# Neural-network predictions for known or invented materials (not calculations)

ML-DFT-r2SCAN predicts that rhombohedral YPdCuZr [#160] has a hyperbolic bandwidth of 0.000 eV.
ML-r2SCAN+rVV10 gives rhombohedral CaMg₃Bi₃ [#148] a hyperbolic bandwidth of 0.000 eV.
ML-DFT-r2SCAN gives Mg5Ga5BIrRh2 [P3m1] a hyperbolic bandwidth of 0.000 eV.
ML-DFT-r2SCAN predicts that orthorhombic Ta₉ZnSi₃W₂ [#63] has a hyperbolic bandwidth of 0.000 eV.
ML-DFT-r2SCAN predicts that La3Pd4Nb4 [Immm] has a hyperbolic bandwidth of 0.000 eV.
ML-DFT-r2SCAN predicts that ScMg2Au2Sn2 [R-3m] has a hyperbolic bandwidth of 0.000 eV.
ML-r2SCAN+rVV10 gives tetragonal HfNbSn [#139] a hyperbolic bandwidth of 0.000 eV.
ML-DFT-r2SCAN gives trigonal Al₂Zn₆SnRh₉ [#164] a hyperbolic bandwidth of 0.000 eV.
ML-DFT-r2SCAN gives orthorhombic Y₂PtAuSb [#44] a hyperbolic bandwidth of 0.000 eV.
ML-DFT-r2SCAN gives orthorhombic Sc₂Pa₃AlSn₄Ru₂ [#63] a hyperbolic bandwidth of 0.000 eV.
ML-DFT-r2SCAN gives tetragonal Ca₃CrPt₄ [#123] a hyperbolic bandwidth of 0.000 eV.
ML-DFT-r2SCAN predicts that tetragonal HfAs₂Ge₂ [#127] has a hyperbolic bandwidth of 0.000 eV.